# Predictions of a model fitted to DFT for real and hypothetical materials (not simulated directly)

ML-DFT-r2SCAN gives ZrTaTiCo (Pm-3m) a shear modulus of 53 GPa.